Estimates for ideal, clean interfaces

cubic Ca₃BiN(110)/rhombohedral NaTlO₂(101̄4) interface by estimated r²SCAN+rVV10 -> work of separation (WoS) 1.08 J m-2
P63/mmc Ti2InN(10-10) on Cmcm YGe(111) by estimated r²SCAN+rVV10 -> work of separation (WoS) 1.28 J m-2
cubic Pt(100)/orthorhombic Na₂PtO₂(001) interface by estimated r²SCAN+rVV10 (remark: this method failed a lab check: work of separation) -> work of separation (WoS) 1.06 J m-2
Im-3m Cs(111) on P63mc CdS(0001)A by estimated r²SCAN+rVV10 (remark: this method failed a lab check: work of separation) -> work of separation (WoS) 1.08 J m-2